These calculated values have been blurred a little, so none is exact.

According to approximate r2SCAN, the energy for Ge-site substitution in the second atomic layer of Ge with respect to the main interfacial site for Cu as an interstitial at the interface of Ge on Si(111) (1.95×10¹⁴ per cm²) (remark: another sort of site lies lower) equals about -0.43 eV.
With the approximate HSE06 functional, the energy at the Ge site in bulk Si$_{0.25}$Ge$_{0.75}$ relative to the main interface site for substitutional C on Ge or Si sites at the Ge/Si$_{0.25}$Ge$_{0.75}$(001) interface (at a coverage of 1.59 × 10¹⁴ atoms cm⁻²) (remark: the alloy is an ordered stand-in) works out to 0.01 eV.
Q: What is the approximate r2SCAN+rVV10 with HSE06 band edges ΔE$_c$ (CdS relative to La$_2$SiO$_5$) for cadmium sulfide (110) (F$\bar{4}$3m) on a lanthanum oxyorthosilicate (10$\bar{1}$) (P2$_1$/c) substrate? A: -2.45 eV.
Result for V$_3$Sb (100) (Pm$\bar{3}$n) on top of lead sulfide (100) (Fm$\bar{3}$m) (remark: this method failed a lab check: a barrier's change between two metals on one substrate), approximate r2SCAN+rVV10 with HSE06 band edges level, hole barrier height: 0.5 eV.
Applied to the Ag(Ta) alloy at 500 K, approximate r2SCAN gives the grain-boundary segregation free energy ΔG$_{seg}$ as about -0.36 eV.
System: an interstitial fluorine atom complexed with lithium replacing zinc in monoclinic InGaZnO$_4$ (P2/m, ordered mixed crystal) (remark: Li_Zn–F_i(0) can rearrange into a lower defect; Li_Zn–F_i can rearrange into a lower defect; F_i can rearrange into a lower defect); functional: approximate HSE06; binding energy (neutral defects, positive = bound): about 0.79 eV.
The approximate HSE06 number for the ΔE$_v$ (In$_{0.5}$Al$_{0.5}$As relative to InP) of the interface of In0.5Al0.5As on InP(001) is about 0.24 eV.
Estimated (+/0) donor level above the valence band for zinc replacing gallium complexed with aluminum replacing gallium in beta-Ga$_2$O$_3$ (C2/m) (approximate HSE06): about 0.83 eV.
In approximate HSE06 + SOC, the ΔE$_v$ (InAs$_{0.625}$Sb$_{0.375}$ relative to In$_{0.875}$Al$_{0.125}$As$_{0.25}$Sb$_{0.75}$) associated with InAs0.625Sb0.375/In0.875Al0.125As0.25Sb0.75 on InP0.3125Sb0.6875(001) (remark: a layer has next to no gap) is about 0.0 eV.
The approximate HSE06 result for the migration barrier height along [0 0 1] of vacancy-mediated tin diffusion on the hafnium sublattice in monoclinic HfO$_2$ (4- charge state) is about 2.82 eV.
As for phosphorus occupying the arsenic site at the boundary between the Al$_{0.5}$Ga$_{0.5}$As layer and the underlying GaAs(001) (at a coverage of 1.56 × 10¹⁴ atoms cm⁻²), the dopant energy at the interface relative to that in bulk GaAs with approximate HSE06 comes out at about 0.0 eV.
For reference, the approximate HSE06 binding energy (E$_F$ at the VBM, positive = bound) for oxygen replacing nitrogen complexed with indium replacing gallium in hexagonal GaN is about 0.10 eV.
